Approximate values: calculated results with some random noise added.

For the bulk-to-site segregation energy for Ga for Si in plane 1 (site 2, with 3 Co and 4 Si as neighbours) at a contact of amorphous Co0.50Si0.50 on Si, sample 1, the approximate HSE06 + SOC value is about -0.69 eV.
For the indium dopant replacing silicon at site 4 of atomic plane 3 (coordinated by 4 Si) at the interface between silicon and amorphous Ti0.50Si0.50, sample 14, we find the approximate r2SCAN (VASP, relaxed) bulk-to-site segregation energy to be -0.96 eV.
Q: What is the approximate HSE06 (VASP, unrelaxed, k points: 2) bulk-to-site segregation energy for the boron dopant replacing silicon at site 1 of atomic plane 5 (coordinated by 4 Si) at the interface between silicon and amorphous Ti0.50Si0.50, sample 26? A: -0.79 eV.
The approximate r2SCAN (VASP, relaxed) prediction for the bulk-to-site segregation energy of In for Si in plane 3 (site 2, with 4 Si as neighbours) at a contact of amorphous Ti0.50Si0.50 on Si, sample 10 is about -1.26 eV.
With exchange and correlation described by approximate r2SCAN (Ansatz, on VASP's structure, spin orbit: False), the bulk-to-site segregation energy for the phosphorus dopant replacing silicon at site 4 of atomic plane 2 (coordinated by 4 Si) at the interface between silicon and amorphous Pt0.50Si0.50, sample 2 is -0.80 eV.
Modelling the selenium dopant replacing silicon at site 2 of atomic plane 2 (coordinated by 4 Si) at the interface between silicon and amorphous Ni0.50Si0.50, sample 4 with approximate r2SCAN (Ansatz, on VASP's structure), one finds that the bulk-to-site segregation energy is -1.48 eV.
As for S for Si in plane 1 (site 1, with 2 Ge and 2 Si as neighbours) at a contact of amorphous Ti0.50(Si,Ge)0.50 on Si0.5Ge0.5, wide sample 1, the bulk-to-site segregation energy with approximate HSE06 + SOC comes out at -2.3 eV.
The approximate HSE06 (Ansatz, unrelaxed) number for the bulk-to-site segregation energy of the gallium dopant replacing silicon at site 1 of atomic plane 3 (coordinated by 4 Si) at the interface between silicon and amorphous Co0.50Si0.50, sample 3 is about -0.35 eV.
Modelling antimony replacing silicon at site 1 (surrounded by 3 Ge and 1 Si) in atomic layer 1 of sample 15 of an amorphous Ti0.50(Si,Ge)0.50 contact on Si0.5Ge0.5 with approximate r2SCAN (Ansatz, unrelaxed), one finds that the bulk-to-site segregation energy is -1.07 eV.
The approximate HSE06 (VASP, unrelaxed, k points: 2) prediction for the bulk-to-site segregation energy of P substituting for Ge in the amorphous Ti0.62(Si,Ge)0.38 contact film on Si0.5Ge0.5 (site 9, 9 Ti neighbors, sample 1) is about -1.85 eV.
Note that the approximate HSE06 + SOC bulk-to-site segregation energy for S-doped a-Co0.50Si0.50/Si contact sample 2 (dopant on Si site 4, layer 2, coordination: 1 Co + 4 Si) is about -1.6 eV.
With approximate r2SCAN (VASP, relaxed), the bulk-to-site segregation energy for substitutional B on Si site 12 (4 Ti and 3 Si neighbors) in the film of the amorphous Ti0.33Si0.67/Si contact (sample 3) is -1.9 eV.
Going by approximate HSE06 + SOC, the bulk-to-site segregation energy for the aluminum dopant replacing silicon at site 3 of atomic plane 2 (coordinated by 4 Si) at the interface between silicon and amorphous Ni0.50Si0.50, sample 4 should be -0.63 eV.
Q: What is the approximate r2SCAN (VASP, relaxed) bulk-to-site segregation energy for the Se-doped a-Ti0.50(Si,Ge)0.50/Si0.5Ge0.5 contact (sample 2, dopant on Ge site 3 in plane 1, next to 3 Ti, 2 Ge and 1 Si)? A: -1.6 eV.
[approximate r2SCAN (VASP, relaxed, spin orbit: False)] The bulk-to-site segregation energy for In for Si in plane 2 (site 1, with 4 Si as neighbours) at a contact of amorphous Ti0.50Si0.50 on Si, sample 19 is -1.6 eV.
